Surrogate-model predictions

Calculations on the HoTl (110)/Fe4N (100) interface with ML-estimated r2SCAN+rVV10 yield a work of separation of 3.09 J/m².
Calculations on the Rh (100)/Cr3C (011) interface with ML-estimated r2SCAN+rVV10 yield a work of separation of 5.51 J/m².
Calculations on P-6m2 TaN(10-10) on P-3m1 CaZn2P2(0001) with ML-estimated r2SCAN+rVV10 (remark: this method failed a lab check: work of separation) yield a work of separation of 0.66 J/m².
Calculations on P63/mmc WS2(0001) on Fm-3m NaI(100) with ML-estimated r2SCAN+rVV10 yield a work of separation of 0.22 J/m².
Calculations on the Cu6Sn5 (001)/Pd7Se2 (10-1) interface with ML-estimated r2SCAN+rVV10 yield a work of separation of 2.64 J/m².
Calculations on the CuAl2 (211)/TlCl (100) interface with ML-estimated r2SCAN+rVV10 (remark: this method failed a lab check: work of separation) yield a work of separation of 0.49 J/m².
With ML-estimated r2SCAN+rVV10, we obtain for the NdRhO3 (001)/SnO2 (101) interface a work of separation of 2.07 J/m².
With ML-estimated r2SCAN+rVV10, we obtain for CaTiO3 (100) covered by Rh (111) (remark: this method failed a lab check: a work of adhesion's change between two substrates) a work of separation of 1.16 J/m².
Calculations on the tetragonal BaTiO3 (100)/AgBr (100) interface with ML-estimated r2SCAN+rVV10 yield a work of separation of 0.95 J/m².
Calculations on the Pd3S (110)/Pb (100) interface with ML-estimated r2SCAN+rVV10 yield a work of separation of 2.12 J/m².
Calculations on the TlBr (100)/CoAsS (010) interface with ML-estimated r2SCAN+rVV10 yield a work of separation of 0.42 J/m².
With ML-estimated r2SCAN+rVV10, we obtain for the LaCd (110)/Y2O3 (110) interface (remark: this method failed a lab check: work of separation) a work of separation of 2.07 J/m².
Calculations on P4/mmm CoPt(100) on P-62m CaAgP(10-10) with ML-estimated r2SCAN+rVV10 (remark: this method failed a lab check: work of separation) yield a work of separation of 3.14 J/m².
Calculations on P-3m1 HfS2(0001) on P63/mmc WS2(0001) with ML-estimated r2SCAN+rVV10 yield a work of separation of 0.28 J/m².
With ML-estimated r2SCAN+rVV10, we obtain for Fm-3m HfN(100) on P21/m Nb2Se3(10-1) a work of separation of 1.51 J/m².
Calculations on the YRh2 (100)/BiCuS2 (100) interface with ML-estimated r2SCAN+rVV10 (remark: this method failed a lab check: work of separation) yield a work of separation of 2.33 J/m².
With ML-estimated r2SCAN+rVV10, we obtain for Ag(111) on SiO2(110) (rutile structure) (remark: this method failed a lab check: a work of adhesion's change between two substrates) a work of separation of 0.74 J/m².
Calculations on the ScB12 (110)/WC (11-20) interface with ML-estimated r2SCAN+rVV10 yield a work of separation of 4.64 J/m².
Calculations on Mo-terminated Mo3Si (110) covered by Fe (110) with ML-estimated r2SCAN+rVV10 (remark: this method has passed no lab check, and failed one on pairs that react) yield a work of separation of 5.32 J/m².
With ML-estimated r2SCAN+rVV10, we obtain for Li(110) on W5Si3(101) (W5Si3 structure) (remark: this method has passed no lab check, and failed one on pairs that react) a work of separation of 2.31 J/m².
Calculations on the hexagonal Co (10-11)/WB2 (10-12) interface with ML-estimated r2SCAN+rVV10 yield a work of separation of 4 J/m².
Calculations on I4/mmm NbGa3(112) on Fd-3m YRh2(100) with ML-estimated r2SCAN+rVV10 yield a work of separation of 3.54 J/m².
With ML-estimated r2SCAN+rVV10, we obtain for the NbRh3 (110)/HfC (100) interface a work of separation of 3.22 J/m².
Calculations on P63mc AlN(11-20) on R-3 ZnPdF6(01-12) with ML-estimated r2SCAN+rVV10 yield a work of separation of 2.59 J/m².